Output of a DFT surrogate for known or invented materials (not calculations).

Task: estimate the ML-HSE06 result for Ba<sub>K</sub> in potassium titanium oxide (K<sub>2</sub>TiO<sub>3</sub>) (Cmcm) (remark: further charges may be stable).
Answer: donor level (+/0) above E<sub>v</sub> 4.50 eV

Task: estimate the ML-HSE06 result for In<sub>Cd</sub> in ordered Cd<sub>0.5</sub>Zn<sub>0.5</sub>O (Pna2<sub>1</sub>) (remark: further charges may be stable).
Answer: donor level (+/0) above E<sub>v</sub> 1.58 eV

Task: estimate the ML-r2SCAN+rVV10 with HSE06 band edges result for Co on Cu's site in Cu3TaTe4 (P-43m) (remark: further charges may be stable).
Answer: donor level (+/0) above E<sub>v</sub> 0.23 eV

Task: estimate the ML-r2SCAN+rVV10 with HSE06 band edges result for As<sub>Al</sub> in indium aluminum arsenide (InAl<sub>2</sub>As<sub>3</sub>) (Cc) (remark: further charges may be stable).
Answer: donor level (+/0) above E<sub>v</sub> 1.00 eV

Q: What does ML-HSE06 give for N<sub>O</sub> in barium strontium oxide (Ba<sub>5</sub>SrO<sub>6</sub>) (C2/m) (remark: further charges may be stable)?
A: The donor level (+/0) above E<sub>v</sub> is 1.10 eV.

Task: estimate the ML-DD-RSH-CAM result for Al<sub>V</sub> in calcium vanadium oxide (CaV<sub>2</sub>O<sub>6</sub>) (C2/m) (remark: further charges may be stable).
Answer: donor level (+/0) above E<sub>v</sub> 2.62 eV

Q: What does ML-HSE06 give for interstitial H in MgZn4S5 (Cmc21) (remark: further charges may be stable)?
A: The donor level (+/0) above E<sub>v</sub> is 2.24 eV.

Task: estimate the ML-HSE06 result for As<sub>Se</sub> in bismuth selenide (Bi<sub>2</sub>Se<sub>3</sub>) (C2/m) (remark: further charges may be stable).
Answer: donor level (+/0) above E<sub>v</sub> 0.42 eV

Task: estimate the ML-HSE06 result for Vac<sub>Y</sub> in strontium yttrium oxide (SrY<sub>2</sub>O<sub>4</sub>) (Fd-3m) (remark: further charges may be stable).
Answer: donor level (+/0) above E<sub>v</sub> 1.00 eV

Task: estimate the ML-DD-RSH-CAM result for a W substitutional on Ta (WTa) in M-terbium orthotantalate (remark: further charges may be stable; 4f levels left out).
Answer: donor level (+/0) above E<sub>v</sub> 4.24 eV

Q: What does ML-r2SCAN with HSE06 band edges give for Vac<sub>Ba</sub> in barium magnesium germanide (Ba<sub>3</sub>MgGe<sub>2</sub>) (Ibam) (remark: further charges may be stable)?
A: The donor level (+/0) above E<sub>v</sub> is 0.06 eV.

Q: What does ML-HSE06 give for Vac<sub>S</sub> in strontium indium gallium sulfide (Sr<sub>2</sub>InGaS<sub>5</sub>) (P2/c) (remark: further charges may be stable)?
A: The donor level (+/0) above E<sub>v</sub> is 2.03 eV.

Q: What does ML-r2SCAN with HSE06 band edges give for S on F's site in CaHfF6 (Cmme) (remark: further charges may be stable)?
A: The donor level (+/0) above E<sub>v</sub> is 4.04 eV.

Q: What does ML-HSE06 give for Sr<sub>Ag</sub> in barium silver yttrium selenide (BaAgYSe<sub>3</sub>) (P2<sub>1</sub>/m) (remark: further charges may be stable)?
A: The donor level (+/0) above E<sub>v</sub> is 1.71 eV.

Task: estimate the ML-HSE06 result for Lu<sub>W</sub> in lutetium tungsten oxide (Lu<sub>2</sub>W<sub>3</sub>O<sub>12</sub>) (Ia-3d) (remark: further charges may be stable).
Answer: donor level (+/0) above E<sub>v</sub> 2.29 eV

Q: What does ML-r2SCAN+rVV10 with HSE06 band edges give for Mn on Np's site in Tl2NpPuS4 (P2/m) (remark: further charges may be stable)?
A: The donor level (+/0) above E<sub>v</sub> is 0.29 eV.

Q: What does ML-HSE06 give for Sb<sub>Ge</sub> in As4 Cd1 Ge1 In2 (I-42m) (remark: further charges may be stable)?
A: The donor level (+/0) above E<sub>v</sub> is 0.47 eV.

Q: What does ML-HSE06 give for Vac<sub>Al</sub> in strontium aluminum oxide (Sr<sub>11</sub>Al<sub>14</sub>O<sub>32</sub>) (C2) (remark: further charges may be stable)?
A: The donor level (+/0) above E<sub>v</sub> is 1.02 eV.

Q: What does ML-r2SCAN with HSE06 band edges give for Sr<sub>Zn</sub> in strontium zinc oxide (Sr<sub>4</sub>ZnO<sub>5</sub>) (C2/m) (remark: further charges may be stable)?
A: The donor level (+/0) above E<sub>v</sub> is 0.58 eV.

Q: What does ML-DD-RSH-CAM give for Vac<sub>O</sub> in lutetium scandium oxide (Lu<sub>3</sub>ScO<sub>6</sub>) (Ia-3) (remark: further charges may be stable)?
A: The donor level (+/0) above E<sub>v</sub> is 5.03 eV.

Q: What does ML-HSE06 give for Cu<sub>Mg</sub> in F6 Ge1 Mg1 (R-3) (remark: further charges may be stable)?
A: The donor level (+/0) above E<sub>v</sub> is 1.98 eV.

Task: estimate the ML-r2SCAN+rVV10 with HSE06 band edges result for In on Cd's site in HgCd2SeS2 (Cmc21) (remark: further charges may be stable).
Answer: donor level (+/0) above E<sub>v</sub> 1.37 eV

Q: What does ML-HSE06 give for Sn<sub>Sb</sub> in strontium antimonide (Sr<sub>3</sub>Sb<sub>4</sub>) (Fdd2) (remark: further charges may be stable)?
A: The donor level (+/0) above E<sub>v</sub> is 0.11 eV.

Q: What does ML-HSE06 give for Dy<sub>Mg</sub> in wurtz-stannite Cu<sub>2</sub>MgSiSe<sub>4</sub> (remark: further charges may be stable; 4f levels left out)?
A: The donor level (+/0) above E<sub>v</sub> is 1.84 eV.

Task: estimate the ML-HSE06 result for Li<sub>Pd</sub> in sodium lithium palladium selenide (NaLiPdSe<sub>2</sub>) (Cmc2<sub>1</sub>) (remark: further charges may be stable).
Answer: donor level (+/0) above E<sub>v</sub> 0.22 eV

Task: estimate the ML-r2SCAN with HSE06 band edges result for Li<sub>i</sub> in yttrium oxide (Y<sub>2</sub>O<sub>3</sub>) (Pnma) (remark: further charges may be stable).
Answer: donor level (+/0) above E<sub>v</sub> 4.24 eV

Q: What does ML-r2SCAN+rVV10 with HSE06 band edges give for Br<sub>Te</sub> in Sb2 Te3 (C2/m) (remark: further charges may be stable)?
A: The donor level (+/0) above E<sub>v</sub> is 0.50 eV.

Task: estimate the ML-DD-RSH-CAM result for F<sub>O</sub> in copper zirconium oxide (Cu<sub>2</sub>ZrO<sub>4</sub>) (P-1) (remark: further charges may be stable).
Answer: donor level (+/0) above E<sub>v</sub> 2.71 eV

Q: What does ML-r2SCAN with HSE06 band edges give for Al<sub>Zn</sub> in zinc titanium oxide (ZnTiO<sub>3</sub>) (R-3) (remark: further charges may be stable)?
A: The donor level (+/0) above E<sub>v</sub> is 4.03 eV.

Task: estimate the ML-DD-RSH-CAM result for In<sub>i</sub> in ordered In<sub>1.5</sub>Al<sub>0.5</sub>O<sub>3</sub> (Cmc2<sub>1</sub>) (remark: further charges may be stable).
Answer: donor level (+/0) above E<sub>v</sub> 4.15 eV

Task: estimate the ML-r2SCAN with HSE06 band edges result for O<sub>Li</sub> in lithium tantalum oxide (LiTaO<sub>3</sub>) (Pnma) (remark: further charges may be stable).
Answer: donor level (+/0) above E<sub>v</sub> 1.85 eV